Learned estimates of DFT results for real and hypothetical materials.

Fm-3m NbN (100)/Cmcm BaPdS2 (010) contact | ML-r²SCAN+rVV10 with HSE06 band edges (remark: this method failed a lab check) | Schottky barrier to the conduction band 0.11 eV
Ga(010) on Sc2O3(110) (bixbyite structure) | ML-r²SCAN+rVV10 with HSE06 band edges | Schottky barrier to the conduction band 2.06 eV
CoCrO6Y2 in P21/c, #14, (010) facet, from the bulk band edges | ML-HSE06 | E_vac − E_VBM 6.59 eV
amorphous S0.51Sb0.31Si0.18 | ML-r²SCAN+D3 (remark: a learned potential made the glass) | formation energy -0.39 eV per atom
NiB on InGaP2(001) | ML-r²SCAN with HSE06 band edges (remark: this method failed a lab check) | Schottky barrier to the conduction band 0.86 eV
Ca5La4Lu6S30Zr5 in R3, #146 | ML-r²SCAN and r²SCAN+rVV10 | total (electronic + ionic) dielectric constant 18.7
Al3Ca2Ga4Sb in P-4m2, #115 | ML-r²SCAN | predicted E_gap 0.00 eV
CsAlH5As3O12 in Cc | ML-r²SCAN | predicted E_gap 4.58 eV
ordered Ba0.5Sr1.5Sn in Pmc21, #26 | ML-r²SCAN | hole effective mass m_p* 0.54 mₑ
Zr3MoRe5 in R-3m, (10-11) surface | ML-r²SCAN | electron work function 3.37 eV
CaNi6Sn6 in Immm, #71 | ML-r²SCAN | compression modulus 119 GPa
BeBiISe2 in C2/m, #12, (201) facet | ML-r²SCAN+D4 | E_vac − E_VBM 5.92 eV